All results below come from a machine-learned surrogate that estimates what the named method would give; none is a calculation or measurement. Some random noise has been added.

In the case of a complex of P occupying one Ge site and one As atom in place of a host Ge atom at nearest-neighbour separation in SiGe, ordered as zinc blende (the real alloy is random), the pair binding energy (energy of the isolated neutral defects minus that of the neutral pair) from surrogate HSE06 is about 0.6 eV.
Q: What is the surrogate HSE06 pair binding energy (neutral charge states, negative if unbound) for one Re atom in place of a host Si atom and Sc at a site normally held by N on neighbouring sites in Si2N2O (Cmc21)? A: 3.4 eV.
Our surrogate HSE06 estimate of the pair stabilization energy (energy saved by combining two neutral defects into a neutral complex) for silicon containing the Hf_Si substitutional defect and substitutional Ge on the Si site as nearest neighbours is about 0.1 eV.
Property: relaxed work of separation (cost per unit area of detaching the film, with the impurity on the more favourable face); system: Cu3Au(111) bonded to Al-ended 211 MAX-type Ti2AlN(0001) with Al at 7.0 atoms per nm² in between (remark: this method has passed no lab check, and failed one on pairs that react); surrogate r2SCAN+rVV10 value: 2.1 J/m².
With the surrogate HSE06 functional, the sequential binding energy (energy with which the preformed neutral cluster holds one further neutral interstitial) for an extra Na atom between lattice sites held at a vacant site bordered by two Mg in substitutional positions in germanium works out to about 1.5 eV.
